Machine-learning estimates for materials that may not exist.

[ML-r²SCAN with HSE06's shift] a-Sn–S (18 at.% Sn and 82 at.% S) (remark: a learned potential made the glass; this method failed a lab check): predicted Tauc bandgap E_g = 1.60 eV
[ML-r²SCAN with HSE06's shift] a-Hf-Al-Sr-O-N (cation ratio Hf:Al:Sr = 55:36:9, N/(N+O) = 0.48) (remark: a learned potential made the glass; this method failed a lab check): predicted Tauc bandgap E_g = 3.56 eV
[ML-r²SCAN with HSE06's shift] amorphous Al83Ca9Si8 oxide (remark: a learned potential made the glass; this method failed a lab check): predicted Tauc bandgap E_g = 5.68 eV
[ML-r²SCAN with HSE06's shift] amorphous Zr56Y23La21 oxide (remark: a learned potential made the glass; this method failed a lab check): predicted Tauc bandgap E_g = 5.23 eV